Estimated by a model fitted to DFT

According to ML-predicted r²SCAN+rVV10, tetragonal Bi$_2$O$_2$Se(112) covered by tetragonal TiH$_2$(101) (remark: this method failed a lab check: work of separation) has a work of separation of 1.25 J m-2.
According to ML-predicted r²SCAN+rVV10, orthorhombic Rh$_2$O$_3$(100) covered by c-BN(110) has a work of separation of 1.61 J m-2.